Surrogate-model predictions

ML-HSE06 gives a complex of C on the Si site and Ti in place of one Si atom in Si-I a binding energy of the neutral pair of 0.4 eV.
surrogate HSE06 predicts that a nearest-neighbor pair of a Cu interstitial and a Mg_Si substitution in 4H-SiC (P63mc) has a stabilization energy of the pair in Mg_Si(-1) + Cu_i(+1) → Mg_Si–Cu_i(0) of 1.32 eV.
ML-HSE06 gives Fe occupying one Al site immediately neighbouring one Zn atom in place of a host Al atom in alpha-Al2O3 (R-3c) a binding energy (positive if they attract) (Fe_Al(+1) + Zn_Al(0) → Fe_Al–Zn_Al(+1)) of 0.63 eV.
ML-predicted HSE gives vanadium in an interstitial position neighboring an O self-interstitial in monoclinic HfO2 (P21/c, monoclinic) a binding energy (positive if they attract) (between neutral defects) of 3.85 eV.